Estimated by a model fitted to DFT

Within estimated HSE06, In at a Ge site next to Se replacing a Ge atom in α-Ge is found to have a binding energy evaluated at mid-gap of 1.11 eV. Within estimated HSE06, the nearest-neighbour pair of B occupying one Zr site and P at a site normally held by Zr in Hf0.5Zr0.5O2 in hafnia's polar orthorhombic form, with Hf and Zr in alternate (001) planes is found to have a reaction energy gain for B_Zr(+1) + P_Zr(+2) → B_Zr–P_Zr(+3) of 0.84 eV. A Ca_Ce substitution next to a Be interstitial in fluorite CeO2 was studied in ML-estimated HSE06, where its E_B (neutral) equals 5.5 eV. Substitutional La on the Hf sublattice next to an extra, interstitial N atom in monoclinic HfO2 (P21/c) was studied in ML-predicted HSE06, where its binding energy (positive if they attract) (La_Hf(-1) + N_i(+2) → La_Hf–N_i(+1)) equals 0.92 eV. Within ML-estimated HSE06, one Be atom in place of a host Al atom paired with As on the N sublattice at nearest-neighbour distance in wurtzite AlN (P63mc) is found to have a binding energy at E_F = the valence band's top of 3.08 eV. Vanadium in an interstitial position next to a Ti-on-Ga substitution in monoclinic Ga2O3 was studied in ML-HSE06, where its binding energy (positive if they attract) (between neutral defects) equals 0.27 eV. The nearest-neighbour configuration of the Cl_O substitutional defect and one C atom in place of a host O atom in Cu2O (Pn-3m) was studied in estimated HSE06, where its binding energy (positive if they attract) (C_O(0) + Cl_O(+1) → C_O–Cl_O(+1)) equals 0.28 eV. Ag on Ga's site next to S on N's site in alpha-GaN was studied in ML-HSE06, where its energy released by the reaction Ag_Ga(-2) + S_N(+1) → Ag_Ga–S_N(-1) equals 1.41 eV.